| formula | theory | remark | electron barrier from InGaAs2 into La0.6Zr0.4O1.7 [eV] |
|---|---|---|---|
| film of amorphous La0.6Zr0.4O1.7 on InGaAs2 | ML-r2SCAN with hybrid band edges | a learned potential made the glass; this method failed a lab check | 2.75 |